Machine-learning estimates.

ML-HSE06 + spin-orbit coupling run on junction between In0.25Al0.75As0.875P0.125 and GaAs1−xPx (x = 0.3125), strained to Si0.63Ge0.37 (110) (remark: this method failed a lab check) finished: CBO (GaAs0.6875P0.3125 − In0.25Al0.75As0.875P0.125) = 0.36 eV
ML-r²SCAN+rVV10 run on tetragonal LiThO2(SbO4)·4H2O (#85) (remark: without LO-TO splitting) finished: top zone-centre optical mode = 3775 cm^-1
ML-DFT-r2SCAN run on monoclinic HoMoO4Cl (#12), (110) facet finished: surface energy γ = 0.50 J/m^2
ML-HSEsol run on orthorhombic Ba3Zr2Ge4Pb3O18 (#31) (remark: without LO-TO splitting) finished: top zone-centre optical mode = 895 cm^-1
ML-r²SCAN+rVV10 run on La2BiO2(101) [I4/mmm] on a Cu2WS4(001) [I-42m] substrate (remark: this method failed a lab check) finished: work of separation = 0.63 J/m^2
an ML model of a dielectric-dependent hybrid + spin-orbit coupling run on junction between Ba0.5Sr0.5Ti0.5Ge0.5O3 and NaxAg1−xTaO3 (x = 0.5), strained to PbZr0.25Ti0.75O3 (001) (remark: this method failed a lab check) finished: CBO (Na0.5Ag0.5TaO3 − Ba0.5Sr0.5Ti0.5Ge0.5O3) = -0.62 eV
ML-DFT-HSE06 run on monoclinic AgSbSe3 (#4) finished: estimated electronic band gap = 1.21 eV
ML-r²SCAN+rVV10 with HSE06 band edges run on Ca(111) deposited on GeO2(110) (rutile type) finished: Schottky barrier height for electrons = 0.24 eV
ML-r²SCAN with HSE06 band edges run on orthorhombic LiBa2PaS5 (#36), vacant Pa site (remark: further charges may be stable) finished: charge-state transition level (0/-) referenced to the VBM = 1.22 eV
ML-r²SCAN+U run on orthorhombic Ca2LuMnO6 (#36) finished: electron effective mass m* = 9.0 mₑ
ML-r²SCAN+rVV10 run on triclinic C19H12O2S (#2) finished: effective hole mass = 7.4 mₑ
ML-r²SCAN+rVV10 run on hexagonal LiRuO2 (#194), (0001) facet finished: ionization potential (IP) = 1.99 eV